Machine-learning estimates, not calculations

We ran ML-predicted HSE06 on Ga on N's site next to Ti on Al's site in wurtzite AlN (remark: shallow levels aren't counted) and found that its ε(+4/+3) referenced to the valence band edge is 0.37 eV.
We ran ML-HSE06 on the Se_O-V_Al complex in θ-Al2O3 (remark: shallow levels aren't counted) and found that its transition level above valence band (+2/+1) is 1.52 eV.
When a single Si atom replacing N directly beside Ba on the Si sublattice in beta-Si3N4 (P63/m) is calculated with ML-HSE06 (remark: shallow levels aren't counted), the transition level above valence band (+2/+1) is 1.43 eV.
We ran ML-HSE06 on As on Ti's site next to Be on Ti's site in rutile (TiO2) (remark: shallow levels aren't counted) and found that its location of ε(+1/-1) above the valence band edge is 0.67 eV.
We ran estimated hybrid DFT (HSE06) on Zn on Ga's site next to interstitial vanadium (V, which isn't a vacancy) in zinc-blende GaAs (F-43m) (remark: shallow levels aren't counted) and found that its ε(+1/0) − E_v is 0.77 eV.
We ran ML-HSE06 on the C vacancy next to a Li atom at an interstitial site in diamond (remark: shallow levels aren't counted) and found that its -1/-2 level, VBM-referenced is 4.87 eV.
When an extra Li atom between lattice sites and Ti on the Ca sublattice side by side in α-CaF2 is calculated with estimated HSE06 (remark: shallow levels aren't counted), the +2/+1 thermodynamic level (from VBM) is 5.8 eV.
When the nearest-neighbour pair of interstitial N and Ge occupying one Be site in wurtzite BeO is calculated with estimated HSE06 (remark: shallow levels aren't counted), the +3/+2 charge-state transition energy above the VBM is 0.82 eV.
We ran surrogate HSE06 on N on O's site next to interstitial Fe in beta-Ga2O3 (C2/m) (remark: shallow levels aren't counted) and found that its energy of the +2/+1 transition above the valence band top is 1.39 eV.
When a complex of Zr on the La sublattice and the Na-on-La substitution at nearest-neighbour separation in hexagonal La2O3 is calculated with ML-estimated HSE06 (remark: shallow levels aren't counted), the -2/-3 ionization level above the VBM is 4.99 eV.
When substitutional Be on the Ga site directly beside the Ga vacancy in zinc-blende GaP (F-43m) is calculated with surrogate HSE06 (remark: shallow levels aren't counted), the (-3/-4) level measured from the valence band maximum is 1.72 eV.
We ran estimated HSE06 on a nearest-neighbor pair of manganese at a hafnium site and lutetium in place of one hafnium atom in monoclinic HfO2 (P21/c) (remark: shallow levels aren't counted) and found that its thermodynamic +2/+1 level above the valence band is 0.2 eV.
We ran ML-estimated HSE06 on Cu occupying one Cd site paired with K occupying one Cd site at nearest-neighbour distance in zinc-blende CdTe (F-43m) (remark: shallow levels aren't counted) and found that its transition level for -1/-2 relative to the VBM is 0.62 eV.
We ran ML-HSE06 on a single Na atom replacing Zn next to the P_O substitutional defect in wurtzite ZnO (remark: shallow levels aren't counted) and found that its +2/0 charge-state transition energy above the VBM is 1.08 eV.
We ran surrogate HSE06 on W substituting for Cu and Fe substituting for Cu side by side in cuprite Cu2O (remark: shallow levels aren't counted) and found that its +1/0 level relative to the VBM is 1.3 eV.
We ran ML-estimated HSE06 on the nearest-neighbour configuration of an extra Co atom between lattice sites and the Ge monovacancy in diamond-cubic Ge (Fd-3m) (remark: shallow levels aren't counted) and found that its location of ε(-2/-3) above the valence band edge is 0.61 eV.
We ran ML-predicted HSE06 on a single B atom replacing Si paired with N at an interstitial site at nearest-neighbour distance in α-quartz SiO2 (remark: shallow levels aren't counted) and found that its thermodynamic charge transition level (0/-1) from the valence band is 4.79 eV.
We ran estimated HSE06 on the Zr_Sn substitutional defect adjacent to a single Si atom replacing O in alpha-SnO (P4/nmm) (remark: shallow levels aren't counted) and found that its energy of the +4/0 transition above the valence band top is 0.33 eV.
When Mg at a Zr site paired with a V_Zr vacancy in Hf0.5Zr0.5O2 in hafnia's polar orthorhombic form, with Hf and Zr in alternate (001) planes is calculated with estimated HSE06 (remark: shallow levels aren't counted), the thermodynamic charge transition level (-2/-3) from the valence band is 1.99 eV.
When B on Si's site next to Ga on Si's site in diamond cubic Si (Fd-3m) is calculated with estimated HSE06 (remark: shallow levels aren't counted), the energy of the 0/-1 transition above the valence band top is 0.21 eV.
When one Ti atom in place of a host Zr atom adjacent to the Nb_Zr substitutional defect in monoclinic ZrO2 (P21/c) is calculated with estimated HSE06 (remark: shallow levels aren't counted), the transition level above valence band (-1/-2) is 4.66 eV.
We ran estimated HSE06 on a complex of Mo substituting for Sc and a K interstitial in cubic Sc2O3 (remark: shallow levels aren't counted) and found that its transition level above valence band (+4/+3) is 1.51 eV.
When a nitrogen vacancy paired with a beryllium interstitial in wurtzite GaN is calculated with ML-estimated HSE06 (remark: shallow levels aren't counted), the energy of the +3/+1 transition above the valence band top is 1.56 eV.
When Lu on Zn's site next to Ti on Zn's site in zinc-blende ZnTe is calculated with surrogate HSE06 (remark: shallow levels aren't counted), the ε(+1/0) referenced to the valence band edge is 1.9 eV.